Surrogate-model predictions

1. zinc blende cadmium(II) telluride, Ag(Cd)–Ni(i) center: ML-HSE06 (remark: shallow levels aren't counted) transition level above valence band (0/-1) 0.87 eV
2. wurtzite zinc(II) oxide, Ga(O)–Na(Zn) center: ML-estimated HSE06 (remark: shallow levels aren't counted) transition level below conduction band (0/-2) 0.01 eV
3. 4H-carborundum (No. 186), Be(Si)–N(i) center: surrogate HSE06 binding energy (positive if they attract) (Fermi level at the valence band's top) 3.29 eV
4. zinc-blende ZnS (F-43m), Ge on Zn's site next to interstitial Co: surrogate HSE06 binding energy (positive if they attract) (between neutral defects) 0.57 eV
5. zinc blende ZnSe, In(Zn)–La(Zn) center: ML-predicted HSE06 (remark: shallow levels aren't counted) transition level above valence band (+1/0) 2.41 eV
6. molybdenite (molybdenum(IV) sulfide) (No. 194), Si(Mo)–Ni(i) center: estimated HSE06 (remark: shallow levels aren't counted) transition level above valence band (-1/-2) 1.37 eV
7. monoclinic zirconium oxide, S(O)–Si(Zr) center: estimated HSE06 binding energy (positive if they attract) (between neutral defects) 1.62 eV
8. HfO2 (P21/c), N migration by the vacancy mechanism, monoclinic, on O's site, paired with a vacancy of O, charge +1: ML-predicted r²SCAN migration barrier 2.27 eV
9. zinc blende SiGe, F(Si)–N(i) center, long-range-ordered alloy: ML-HSE06 (remark: shallow levels aren't counted) transition level above valence band (+2/+1) 0.23 eV
10. corundum (aluminium oxide), V(Al)–V(Al) center: surrogate HSE06 (remark: shallow levels aren't counted) transition level above valence band (+3/+2) 0.12 eV
11. SnO2 (P42/mnm), Sc migration by the interstitial mechanism, rutile, charge +3: ML-predicted HSE06 migration barrier 0.5 eV
12. periclase (magnesia), As(Mg)–Zr(Mg) center: ML-predicted HSE06 binding energy (positive if they attract) (As_Mg(-1) + Zr_Mg(0) → As_Mg–Zr_Mg(-1)) 1.36 eV
13. alpha-quartz SiO2 (P3221), vacancy of O next to interstitial Cu: ML-estimated HSE06 (remark: shallow levels aren't counted) transition level below conduction band (+4/+3) 7.36 eV
14. diamond cubic elemental silicon (No. 227), H(i)–Na(i) center: ML-HSE06 binding energy (positive if they attract) (H_i(-1) + Na_i(+1) → H_i–Na_i(0)) 1 eV
15. monoclinic InGaZnO4 (indium gallium zinc oxide) (No. 10), Ag(Zn)–Be(In) center, long-range-ordered alloy: ML-HSE06 (remark: shallow levels aren't counted) transition level above valence band (0/-1) 0.95 eV
16. C (Fd-3m), F on C's site next to interstitial C: ML-predicted HSE06 binding energy (positive if they attract) (F_C(0) + C_i(0) → F_C–C_i(0)) 6.58 eV
17. monoclinic HfZrO4 (hafnium zirconate) (No. 7), As(O)–Fe(Zr) center, long-range-ordered alloy: ML-HSE06 (remark: shallow levels aren't counted) transition level above valence band (+4/+3) 1.67 eV
18. wurtzite GaN (P63mc), Mn on Ga's site next to Mo on Ga's site: ML-estimated HSE06 (remark: shallow levels aren't counted) transition level above valence band (+1/0) 1.83 eV
19. diamond-cubic Ge (Fd-3m), Zn on Ge's site next to interstitial vanadium (V, which isn't a vacancy): estimated HSE06 binding energy (positive if they attract) (Zn_Ge(-2) + vanadium_i(+2) → Zn_Ge–vanadium_i(0)) 1.41 eV
20. monoclinic gallia, O(Ga)–W(Ga) center: estimated HSE06 binding energy (positive if they attract) (O_Ga(0) + W_Ga(+1) → O_Ga–W_Ga(+1)) 1.3 eV
21. zinc-blende InP (F-43m), Cu on In's site next to interstitial Na: estimated HSE06 (remark: shallow levels aren't counted) transition level above valence band (0/-1) 0.14 eV
22. cubic aluminium arsenide, Te(As)–Zr(Al) center: ML-HSE06 binding energy (positive if they attract) (between neutral defects) 0.85 eV
23. 2H-aluminium nitride, Fe(i)–H(i) center: surrogate HSE06 (remark: shallow levels aren't counted) transition level above valence band (+3/+2) 0.56 eV
24. cubic BN (boron nitride) (No. 216), Al(B)–Ta(B) center: ML-estimated HSE06 binding energy (positive if they attract) (Al_B(0) + Ta_B(+2) → Al_B–Ta_B(+2)) 0.03 eV
25. Si2N2O (Cmc21), Al on Si's site next to interstitial F: ML-HSE06 (remark: shallow levels aren't counted) transition level above valence band (-1/-2) 2.22 eV
26. rutile germanium oxide (No. 136), Nb(Ge)–Sb(Ge) center: estimated HSE06 (remark: shallow levels aren't counted) transition level above valence band (+1/0) 3.73 eV
27. β-trisilicon tetranitride (No. 176), In(Si)–Zn(Si) center: ML-predicted HSE06 binding energy (positive if they attract) (In_Si(-1) + Zn_Si(0) → In_Si–Zn_Si(-1)) 0.37 eV
28. cubic yttrium(III) oxide (No. 206), Ge(Y)–Sr(Y) center: ML-predicted HSE06 (remark: shallow levels aren't counted) transition level below conduction band (-2/-3) 0.23 eV
29. 2H-tungsten(IV) selenide, La(W)–K(i) center: ML-estimated HSE06 (remark: shallow levels aren't counted) transition level above valence band (0/-1) 0.72 eV
30. HfSiO4 (I41/amd), Cl on O's site next to Zn on Hf's site: ML-HSE06 (remark: shallow levels aren't counted) transition level above valence band (+3/+1) 0.05 eV
31. LiTaO3 (R3c), Co migration by the interstitial mechanism, rhombohedral, charge +2: surrogate HSE06 migration barrier 1.97 eV
32. CaF2 (Fm-3m), Li on Ca's site next to interstitial F: estimated HSE06 (remark: shallow levels aren't counted) transition level above valence band (-1/-2) 2.67 eV